# Values estimated by a neural network for real and hypothetical materials (not simulated directly)

Cu5VRu4 (space group P4/mmm, tetragonal) by ML-r2SCAN => formation energy from the elements 0.1 eV/atom
La5Ti3N9 (space group I-42m) by ML-r2SCAN (remark: without LO-TO splitting) => maximum zone-center phonon frequency (no LO-TO splitting) 777 cm⁻¹
Bi2S6O21 (space group P-1, triclinic) by ML-r2SCAN => estimated energy band gap 4.9 eV
Ru11HClO47 (space group P1, triclinic) by ML-HSE06 => estimated energy band gap 2.6 eV
Co3Te2(100) (space group P21/m, monoclinic) by ML-r2SCAN => CO adsorption energy (r2SCAN) -0.7 eV
NdFeC2(10-1) (space group Cc, monoclinic) by ML-r2SCAN => r2SCAN-calculated sulfur adsorption energy ΔE_S -2.4 eV
La3Ga5GeO14 (lanthanum gallogermanate) (space group P321, trigonal) by ML-r2SCAN => effective mass (holes) 5 m_0
Cs4LaYH8O6 (space group P21212) by ML-r2SCAN+rVV10 => modulus of rigidity (G) 11 GPa